Calculated results with some random noise added

With approximate HSE06, we obtain for a complex of Ba in place of one Hf atom and Lu at a Hf site in monoclinic HfO2 (space group P21/c) (remark: the host may rearrange around Ba_Hf–Lu_Hf(0); the host may rearrange around Ba_Hf(0)) a neutral binding energy of 0.37 eV.